Surrogate-model predictions

| compound | space group | system | functional | migration barrier [eV] |
|---|---|---|---|---|
| GeO2 (germanium dioxide) | No. 152 | N diffusing interstitially, α-quartz, singly positive | ML-predicted hybrid DFT (HSE06) | 1.68 |